Approximate values from a learned model for known or invented materials (not simulated directly):

AuPdF6 [P-1, No. 2]; ML-r²SCAN+rVV10; vib. free energy (1000 K) -301 meV/atom
BeHg2Te3 [Cc, No. 9]; ML-hybrid DFT (HSE06); predicted smallest direct band-gap energy Eg,dir 1.15 eV
Cr2CoNiO8 [P21/c]; ML-r²SCAN+SOC; energy separation of the spin-split conduction bands 0.0 meV
CoZn [Pm-3m, No. 221], (111) surface; ML-DFT (r2SCAN); average surface stress (fxx + fyy)/2 (positive in tension) 1.58 N/m
ZnNiFe4O8 [R3m]; ML-r²SCAN+U shifted to the HSE06 gap; index of refraction for c-polarized light (589 nm) 2.29
PaZnPdMg2 [P2_1/m, No. 11]; ML-DFT (r2SCAN); interband imaginary permittivity ε″ at 1.5 eV 31.6
Pd8Cr2FeBi [C2/m, No. 12]; ML-r²SCAN+U; second-order elastic constant C44 61.7 GPa
Al3O4F [Cmcm, No. 63]; ML-DFT (r2SCAN); magnetic moment per atom 0.000 μB/atom
Au5In2Al [Cm]; ML-DFT (r2SCAN); second-order elastic constant C33 130 GPa
La2Pt4InP3 [Imm2]; ML-DFT (r2SCAN); reflectance at 650 nm 44.3 %
RhPt24Ir7 [C2/c, No. 15]; ML-DFT (r2SCAN); reflectance at 650 nm 77.9 %
Be2Pd3Y [P6/mmm, No. 191]; ML-DFT (PBEsol); magnetic moment per atom 0.000 μB/atom
Mo2LaF11 [Ibam, No. 72]; ML-r²SCAN+U; mass per unit volume 4.04 g cm⁻³
MoSiH glass (atomic ratio Mo:Si:H = 4:73:23, mass density 2.176 g cm⁻³); ML-r²SCAN+rVV10 (remark: a learned potential made the glass; the potential biases the coordination); mean number of nearest neighbours 4.0
ScCrBiO6 [P42nm]; ML-r²SCAN+U; predicted hydrostatic deformation potential of the gap (dE_g/dlnV) -0.48 eV
Ca8P3SbCl4 [R-3m]; ML-r²SCAN+rVV10; energy separation between the two lowest conduction bands 0.07 eV